Estimated by a model fitted to DFT

compound, method, remark, result
interface between Rh(001) and fluorite-structured SrF2(111), estimated r2SCAN+rVV10, this method failed a lab check: a work of adhesion's change between two substrates, interface separation energy 0.7 J/m2
P4/mmm CoPt(001) on Pnma Cr3C(010), estimated r2SCAN+rVV10, -, work of separation per unit area 6 J/m2
fcc Cu(111)/tetragonal FePt(100), estimated r2SCAN+rVV10, -, work of separation per unit area 3.4 J/m2